Estimated by a model fitted to DFT

Cmc21 MoP2(010) on Fm-3m LaH2(111)
functional: ML-estimated r²SCAN+rVV10
separation work: 2 J/m2

MgTe2 (100) [Pa-3] covered by Y2C (10-14) [R-3m]
functional: ML-estimated r²SCAN+rVV10
remark: this method failed a lab check: work of separation
separation work: 2.1 J/m2

Pd3Sn (111) [Pm-3m] covered by Ni3Si (111) [Pm-3m]
functional: ML-estimated r²SCAN+rVV10
separation work: 3.26 J/m2

NiSi (011) [Pnma] covered by IrGe4 (0001) [P3121]
functional: ML-estimated r²SCAN+rVV10
separation work: 2.94 J/m2

I-42d ZnSnSb2(110) on F-43m GaSb(110)
functional: ML-estimated r²SCAN+rVV10
separation work: 1.35 J/m2

HfO2 (001) [P42/nmc] covered by BaZnF4 (110) [Cmc21]
functional: ML-estimated r²SCAN+rVV10
separation work: 1.29 J/m2

In (101)/YVO4 (100)
functional: ML-estimated r²SCAN+rVV10
remark: this method failed a lab check: a work of adhesion's change between two substrates
ideal work of separation (W_sep): 0.48 J/m2

Na (111) [Im-3m] covered by NdMg2 (111) [Fd-3m]
functional: ML-estimated r²SCAN+rVV10
separation work: 1.04 J/m2

P4/mmm FePd(101) on Fd-3m PrPt2(100)
functional: ML-estimated r²SCAN+rVV10
separation work: 3.14 J/m2

MoSi2 (001) [I4/mmm] covered by CaTi2O4 (001) [Cmcm]
functional: ML-estimated r²SCAN+rVV10
separation work: 1.85 J/m2

R32 Ni3Se2(01-12) on I41md NbP(101)
functional: ML-estimated r²SCAN+rVV10
separation work: 2.7 J/m2

Co2B (110) [I4/mcm] covered by LiZn (100) [Fd-3m]
functional: ML-estimated r²SCAN+rVV10
separation work: 3.19 J/m2

P-6m2 LiPd(10-11) on P212121 BaGeO3(001)
functional: ML-estimated r²SCAN+rVV10
remark: this method failed a lab check: work of separation
separation work: 1.28 J/m2

Cu3Au (111)/RhSi (110)
functional: ML-estimated r²SCAN+rVV10
remark: this method has passed no lab check, and failed one on pairs that react
ideal work of separation (W_sep): 2.79 J/m2

P4/mcc NbTe4(100) on I-42d AgGaTe2(101)
functional: ML-estimated r²SCAN+rVV10
remark: this method failed a lab check: work of separation
separation work: 0.33 J/m2

RbNdO2 (0001) [R-3m] covered by Co2Al9 (001) [P21/c]
functional: ML-estimated r²SCAN+rVV10
remark: this method failed a lab check: work of separation
separation work: 0.39 J/m2

CuAl (10-1) [C2/m] covered by ScGe (010) [Cmcm]
functional: ML-estimated r²SCAN+rVV10
separation work: 2.4 J/m2

Co2B (101) [I4/mcm] covered by IrGe4 (10-10) [P3121]
functional: ML-estimated r²SCAN+rVV10
separation work: 3.26 J/m2

SrS (100) [Fm-3m] covered by LaS (100) [Fm-3m]
functional: ML-estimated r²SCAN+rVV10
remark: this method failed a lab check: work of separation
separation work: 1.34 J/m2

Co (100) [Fm-3m] covered by RhSi (100) [P213]
functional: ML-estimated r²SCAN+rVV10
separation work: 3.68 J/m2

Ge4As2Te7 (0001) [R-3m] covered by RbAlF4 (001) [P4/mbm]
functional: ML-estimated r²SCAN+rVV10
separation work: 0.16 J/m2

I-4 Ni3P(100) on Fm-3m LiBr(100)
functional: ML-estimated r²SCAN+rVV10
remark: this method failed a lab check: work of separation
separation work: 0.65 J/m2

Im-3m Ta(100) on Pm-3m TiTc(100)
functional: ML-estimated r²SCAN+rVV10
separation work: 5.16 J/m2

InSb (110) [F-43m] covered by Hf3Te2 (001) [I4/mmm]
functional: ML-estimated r²SCAN+rVV10
remark: this method failed a lab check: work of separation
separation work: 0.25 J/m2

R-3m Sb(01-15) on P42/mnm CrO2(100)
functional: ML-estimated r²SCAN+rVV10
separation work: 0.95 J/m2

F-43m TiPtSn(100) on P-3m1 ZrS2(0001)
functional: ML-estimated r²SCAN+rVV10
separation work: 0.93 J/m2

ZrCoBi (110) [F-43m] covered by LaRh2 (110) [Fd-3m]
functional: ML-estimated r²SCAN+rVV10
remark: this method failed a lab check: work of separation
separation work: 2.75 J/m2

P-3m1 SrZn2P2(10-11) on I4/mmm Ca4P2O(110)
functional: ML-estimated r²SCAN+rVV10
separation work: 1 J/m2

P4132 Ta3Al2C(110) on P-3m1 ZrTe2(0001)
functional: ML-estimated r²SCAN+rVV10
separation work: 1.17 J/m2

V2MoO8 (010) [Cmm2] covered by Ba2PbO4 (001) [I4/mmm]
functional: ML-estimated r²SCAN+rVV10
separation work: 1.11 J/m2

LaSeF (10-10) [P63/mmc] covered by Co (110) [Fm-3m]
functional: ML-estimated r²SCAN+rVV10
remark: this method failed a lab check: work of separation
separation work: 0.48 J/m2

Fm-3m LaH2(110) on Pnma LaInO3(100)
functional: ML-estimated r²SCAN+rVV10
remark: this method failed a lab check: work of separation
separation work: 1.9 J/m2